# Machine-learning estimates for real and hypothetical materials (not first-principles results)

Formula, Space group, Theory, Absorptive part of the interband relative permittivity at 1 eV
Ti3Bi12Pd4Au, I4mm, ML-r²SCAN+rVV10, 48.6